We used a machine-learned model to estimate what the named method would give for every value below; these are not calculations or measurements. Some random noise has been added.

The interfacial segregation energy (energy at the preferred interface site, taking the semiconductor interior as zero) obtained with ML-predicted r2SCAN for one Ta atom in an interstitial position at the junction of Ti3Ga and Si(111) (remark: an idealized interface) is -3.59 eV.
[ML-predicted HSE06] The pairing energy (isolated neutral defects minus neutral pair, positive if bound) for S on the Ge sublattice and the Ta_Si substitutional defect in adjacent positions in the SiGe, ordered as zinc blende (the real alloy is random) lattice is 1.7 eV.
Property: relaxed separation work; system: Mg(0001) on rock salt-type ZrC(001) with 11.5 S atoms per square nanometre trapped beneath the film (remark: this method has passed no lab check, and failed one on pairs that react); ML-predicted r2SCAN+rVV10 value: about 0.67 J/m2.
The short answer is that the ML-predicted HSE06 complex binding energy (sum of the two neutral formation energies minus that of the neutral pair) for the N-on-Si substitution directly beside the Ge_Si substitutional defect in silicon is 0.3 eV.
The table lists the ML-predicted HSE06 binding energy (drop in energy from two distant neutral defects to one neutral pair) for hexagonal La2O3 with interstitial Au sitting right next to substitutional Sb on the O site as about 1.4 eV.
Within the ML-predicted HSE06 approximation, the capture energy (drop in energy on adding one neutral interstitial to the neutral cluster) for the complex formed when an interstitial Au atom joins a single Ga3V defect in germanium takes the value 4.8 eV.
ML-predicted r2SCAN puts the separation energy per unit area (after relaxation, impurity kept on the side that minimizes the energy) for Pt(001) on delafossite-type PtCoO2(11-20) with C at 5.8 atoms per nm² between them (remark: not checked against measurements) at about 1.73 J/m2.
The predicted impurity-modified work of separation for an interface holding 13.7 atoms/nm² of O between Ir(111) and polar orthorhombic hafnia-type HfO2(110) (remark: not checked against measurements), using ML-predicted r2SCAN, is 0.3 J/m².
